Estimates from a network trained on simulations for materials that may not exist (not first-principles results).

[ML-r2SCAN+U+rVV10 and HSE06] cesium cadmium bromide [P6₃/mmc, No. 194]: ε_ion = 5.0
[ML-r2SCAN+U and HSE06] CrMgF₆ [R3̄, No. 148]: ε_ion = 3.48
[ML-r²SCAN] BaCrF₅ [Immm, No. 71]: ε_ion = 4.9
[ML-r2SCAN and HSE06] K2Cu(CO3)2 [Fdd2]: ε_ion = 3.08
[ML-r2SCAN+U and HSE06] ZnCrO(PO4) [C2/c]: ε_ion = 9.0
[ML-r2SCAN and r2SCAN+rVV10] Mg₂Fe₂S₅ [P3̄m1, No. 164]: ε_ion = 5.8
[ML-r2SCAN and r2SCAN+rVV10] Rb2PdI2Br4 [I4/mmm]: ε_ion = 15.3
[ML-r2SCAN and r2SCAN+rVV10] Na₂CdGeTe₃Se [Cm, No. 8]: ε_ion = 4.30